I4<sub>1</sub>/amd CaCrO<sub>4</sub>(110) on top of R-3c Ti<sub>2</sub>O<sub>3</sub>(0001) by ML-r2SCAN+rVV10 (remark: this method failed a lab check) -> work of separation (WoS) 2.41 J m⁻²
I4/mmm MoSi<sub>2</sub>(001) on top of Fm-3m Cu(100), fit 3 by ML-r2SCAN+rVV10 (remark: this method failed a lab check) -> work of separation (WoS) 3.30 J m⁻²